Estimates, from a fitted model

For each compound: ML-estimated linear thermal expansion coefficient [×10⁻⁶ K⁻¹]; ML-estimated bulk modulus [GPa]; ML-estimated volume per atom [Å^3]; ML-estimated Debye temperature [K]; ML-estimated highest phonon frequency [cm⁻¹]
Ba3Mn2Ge4O14 [P321] 9 84 14.96 350 885
Gd2ZnO4 9 124 14.48 370 642
ErAsO4 5.4 144 12.83 440 899
Pb0.9Cd0.1S 21 48.2 25.8 190 168
Gd0.14La0.86Sn3 16 53 27.0 200 153
Gd2Al3Si2 13 86 19.33 390 376
Cu0.68C0.32 [Fm-3m] 13 154 10.70 400 629
Zn0.1Mn2.9O4 9 168 10.80 490 663
Ta7Co 6.9 209 17.28 260 222
Nd0.94Ce0.06Al0.93Ge0.98 13 82 22.0 390 345
CaH1.9Na0.1O2 14 33.8 11.00 410 3667
Sr3Fe2Br2O4 15 64 17.50 300 550
La5Si2C5 10 86 19.50 340 863
Ce3InGe0.5604C0.3736N0.025 11 53 28.3 200 291
ZrC0.288B0.672 6.3 171 13.87 560 733
SnSiO4 4.7 133 11.61 570 1037
ZrBr4 [Pa-3] 29 10.3 33.5 130 287
MgI2O10 24 23.5 16.20 250 1000
Ba4Sr2RuF16 16 55 16.48 290 526
Sr2MoF8 15 51 15.23 310 606
Cr2Zn2GeO7 7.0 188 10.43 560 752
CsSbBr6 38 9.7 35.7 110 226
Na0.99Fe0.22Ni0.78O2 13 120 10.25 480 583
CrO10Pr3Sn2 8 175 13.04 470 721
YCoB5Te10 13 35.1 24.9 210 706
La0.97Ce0.03O0.94 11 122 17.58 340 350
Na0.94P0.15Ni0.85O2 16 96 11.12 440 788
Pd0.75Pt0.25 [Fm-3m] 11 219 14.80 270 218
TiGe 11 135 16.14 470 335
Ba4InB3O10 13 76 14.79 330 1326
Fe0.59Ni0.41 [Fm-3m] 11 137 11.89 370 288
NiGeO3 9 203 9.82 610 744